A fitted model's guesses for materials that may not exist (not simulated directly).

ML-r2SCAN gives ZrIr6Ga6 [Immm, No. 71] (remark: without LO-TO splitting) a highest optical phonon frequency at Γ of 276 1/cm.